Properties predicted by machine learning

ML-r2SCAN with HSE06 band edges run on WN on Cd2SeTe(110) (remark: this method failed a lab check) finished: Schottky barrier to the conduction band = -0.17 eV
ML-DFT-r2SCAN run on a-ZrO₂ with a PbSi₃ metal gate (remark: a learned potential made the glass; this method failed a lab check) finished: WF_eff = 4.08 eV
ML-HSE06+SOC run on In0.5625Al0.25Ga0.1875As/In0.8125Ga0.1875P on GaAs(001) (remark: this method failed a lab check) finished: band offset VBM(In₀.₅₆₂₅Al₀.₂₅Ga₀.₁₈₇₅As) − VBM(In₀.₈₁₂₅Ga₀.₁₈₇₅P) = 0.42 eV
ML-r2SCAN+rVV10 run on C₅H₁₅NO₆P₂ in P-1, no. 2 finished: hole eff. mass = 15.8 m0
ML-r2SCAN and r2SCAN+rVV10 run on Ag2 Hf1 S1 Se3 Sr1 in P3, no. 143 finished: electronic contribution to the dielectric constant = 7.81
ML-GW (G0W0 from HSE06) run on F4 H6 Mg1 O8 Pb1 Zn4 in Pm, no. 6 finished: predicted band gap Eg = 4.07 eV
ML-DFT-r2SCAN run on Y2Mg2Se in R-3m finished: formation energy from the elements = -0.77 eV/atom
an ML model of a learned potential run on a-Ga₂₂Sb₂₆Se₅₂ finished: ρ = 5.13 g/cc
ML-DFT-r2SCAN run on Ag3 I1 O4 in Fm-3m, no. 225, (110) face finished: r2SCAN Ead(CH₃) = 0.49 eV
ML-HSE06+SOC run on Cd₀.₉₃₇₅Zn₀.₀₆₂₅Te/CdTe₀.₈₁₂₅Se₀.₁₈₇₅ heterojunction, coherently strained to (001)-oriented CdTe (remark: this method failed a lab check) finished: band offset VBM(Zn₀.₀₆₂₅Cd₀.₉₃₇₅Te) − VBM(CdSe₀.₁₈₇₅Te₀.₈₁₂₅) = 0.05 eV
ML-DFT-r2SCAN run on Co5 Ga1 Tc6 in Pmma, no. 51 finished: formation energy from the elements = 0.05 eV/atom
ML-r2SCAN+rVV10 run on Ag(001) on Sr-ended SrVO3(001) (cubic perovskite structure) (remark: this method failed a lab check) finished: separation work = 0.87 J/m²
ML-r2SCAN+rVV10 run on Al3 Li1 Te2 in P-3m1, no. 164 finished: modulus of rigidity (G) = 16.8 GPa
ML-r2SCAN on a learned potential's paths run on SnTiO3 in P4mm, Sn migration by the interstitial mechanism, charge: 2, path: the easiest finished: activation energy for migration = 0.40 eV
ML-r2SCAN with HSE06's shift run on a-(HfO₂)₀.₃₈(ZrO₂)₀.₂₅(BaO)₀.₂₅(SiO₂)₀.₁₂ (remark: a learned potential made the glass; this method failed a lab check) finished: predicted band gap energy by the Tauc method = 5.47 eV
ML-DFT-r2SCAN run on Y2NbB3 in Pmm2 finished: resistivity ρ at 300 K = 37.6 uOhm cm
ML-DFT-r2SCAN run on ordered Ba₀.₅Ca₀.₅Pd₂Si₂ in P4/nmm, no. 129, (001) face finished: workfunction = 1.44 eV
ML-DFT-HSE06 run on Ba2 K1 Te4 Y1 in R-3m, no. 166 finished: predicted band gap Eg = 2.08 eV
ML-r2SCAN+U+rVV10 run on Br6 F9 Fr3 Tl2 W3 in P2₁, no. 4 finished: effective mass of electrons = 8.0 m0
ML-DFT-HSE06 run on a-(MgO)₀.₅₇₁(Al₂O₃)₀.₂₄₂(SiO₂)₀.₁₈₆ (remark: a learned potential made the glass) finished: predicted E_gap (incl. tail states) = 4.95 eV
ML-DFT-r2SCAN run on fcc Cu, germanium dissolved at low concentration finished: solution energy relative to the elemental solute = 0.05 eV
ML-r2SCAN+rVV10 run on monolayer InSe on Rh(110) finished: rigid work of separation = 1.97 J/m²
ML-DFT-r2SCAN run on face-centered cubic Au, tantalum dissolved at low concentration finished: solution energy relative to the elemental solute = 0.41 eV
ML-r2SCAN+rVV10 run on ML HfSe₂ in contact with Cr(110) finished: rigid work of separation = 1.88 J/m²